# Values estimated by a neural network for known or invented materials (not calculations)

Calculations on Pd(111) on LaInO3(001) (orthorhombic perovskite structure) with ML-r2SCAN+rVV10 (remark: this method failed a lab check) yield a min(W_sep, 2γ_metal) of 1.67 J m⁻². With ML-r2SCAN+rVV10, we obtain for CuZn(110) on a C40-type NbSi2(11−21) substrate (remark: this method failed a lab check) a min(W_sep, 2γ_metal) of 2.85 J m⁻². With ML-r2SCAN+rVV10, we obtain for Na(110) on a VSi-terminated A15-type V3Si(001) substrate (remark: this method failed a lab check) a min(W_sep, 2γ_metal) of 0.53 J m⁻². With ML-r2SCAN+rVV10, we obtain for CuZn(110) on a TaN-terminated ε-Fe2N-type Ta2N(−12−11) substrate (remark: this method failed a lab check) a min(W_sep, 2γ_metal) of 3.19 J m⁻². Calculations on Ba(110) on a β-YF3-type YF3(111) substrate with ML-r2SCAN+rVV10 (remark: this method failed a lab check) yield a min(W_sep, 2γ_metal) of 0.61 J m⁻². With ML-r2SCAN+rVV10, we obtain for RuAl(110) on a delafossite-type PtCoO2(11−20) substrate (remark: this method failed a lab check) a min(W_sep, 2γ_metal) of 3.11 J m⁻². Calculations on Rh(111) on a scheelite-type LiYF4(101) substrate with ML-r2SCAN+rVV10 (remark: this method failed a lab check) yield a min(W_sep, 2γ_metal) of 0.55 J m⁻². Calculations on Al(111) on a rock salt-type TaC(110) substrate with ML-r2SCAN+rVV10 (remark: this method failed a lab check) yield a min(W_sep, 2γ_metal) of 2.02 J m⁻². With ML-r2SCAN+rVV10, we obtain for Na(110) on a BaO-terminated cubic perovskite-type BaSnO3(001) substrate (remark: this method failed a lab check) a min(W_sep, 2γ_metal) of 0.467 J m⁻². With ML-r2SCAN+rVV10, we obtain for Cu(111) on a Si-terminated caesium chloride-type RuSi(111) substrate (remark: this method failed a lab check) a min(W_sep, 2γ_metal) of 2.94 J m⁻². Calculations on Pt(111) on a B-terminated CuAl2-type W2B(001) substrate with ML-r2SCAN+rVV10 (remark: this method failed a lab check) yield a min(W_sep, 2γ_metal) of 4.17 J m⁻². Calculations on Ti(0001) on a fluorite-type PbF2(111) substrate with ML-r2SCAN+rVV10 (remark: this method failed a lab check) yield a min(W_sep, 2γ_metal) of 2.11 J m⁻². Calculations on RuAl(110) on V2O5(001) (shcherbinaite structure) with ML-r2SCAN+rVV10 (remark: this method failed a lab check) yield a min(W_sep, 2γ_metal) of 1.36 J m⁻². With ML-r2SCAN+rVV10, we obtain for Pt(111) on a rock salt-type VN(001) substrate (remark: this method failed a lab check) a min(W_sep, 2γ_metal) of 2.44 J m⁻². Calculations on Be(0001) on Ti2N(101) (anti-rutile structure) with ML-r2SCAN+rVV10 (remark: this method failed a lab check) yield a min(W_sep, 2γ_metal) of 2.86 J m⁻². With ML-r2SCAN+rVV10, we obtain for TiAl(101) on an In2O3(110) (bixbyite type) substrate (remark: this method failed a lab check) a min(W_sep, 2γ_metal) of 2.70 J m⁻².